Machine-learning estimates, not calculations

surrogate r2SCAN+rVV10 predicts that Hf5Te4 (100) deposited on Zr5Te4 (100) has a separation work of 1.89 J/m^2.
surrogate r2SCAN+rVV10 predicts that Fd-3m MgCu2(111) on Pm-3m TiRu(111) has a separation work of 3.41 J/m^2.
surrogate r2SCAN+rVV10 gives iron (110) deposited on LaOS (111) (remark: this method failed a lab check: work of separation) a separation work of 1.24 J/m^2.
surrogate r2SCAN+rVV10 predicts that lanthanum (001) on top of tantalum hemicarbide (01−11) (remark: this method has passed no lab check, and failed one on pairs that react) has an ideal work of separation (W_sep) of 2.55 J/m^2.
surrogate r2SCAN+rVV10 gives Pt3Ge (101) deposited on SrMg2Bi2 (0001) (remark: this method failed a lab check: work of separation) a separation work of 1.78 J/m^2.
surrogate r2SCAN+rVV10 gives aluminum arsenate (01-12) deposited on thulium oxide (110) a separation work of 1.74 J/m^2.
surrogate r2SCAN+rVV10 gives tantalum nitride (10-10) (P-62m) deposited on silicon (111) (remark: this method failed a lab check: work of separation) a separation work of 3.18 J/m^2.
surrogate r2SCAN+rVV10 predicts that iron (111) deposited on Ba2Nb5O9 (001) has a separation work of 2.04 J/m^2.
surrogate r2SCAN+rVV10 gives vanadium (110) deposited on silver copper sulfide (010) (remark: this method failed a lab check: work of separation) a separation work of 3.53 J/m^2.
surrogate r2SCAN+rVV10 gives HoRh (111) deposited on actinium dihydride (111) a separation work of 2.12 J/m^2.
surrogate r2SCAN+rVV10 gives P-6m2 LiPd(10-10) on P6/mmm ScB2(10-11) a separation work of 2.91 J/m^2.
surrogate r2SCAN+rVV10 gives P63mc AlN(10-10) on P212121 GeF2(101) a separation work of 2.15 J/m^2.
surrogate r2SCAN+rVV10 gives Sr3Ti2O7 (001) deposited on zinc selenide (110) a separation work of 0.67 J/m^2.
surrogate r2SCAN+rVV10 predicts that nickel monoboride (110) deposited on Y6WO12 (10-11) (remark: this method failed a lab check: work of separation) has a separation work of 1.47 J/m^2.
surrogate r2SCAN+rVV10 predicts that hafnium carbide (100) deposited on AgLaOS (001) (remark: this method failed a lab check: work of separation) has a separation work of 1.43 J/m^2.
surrogate r2SCAN+rVV10 predicts that Fd-3m ZnAl2O4(110) on Fm-3m SrF2(110) has a separation work of 1.09 J/m^2.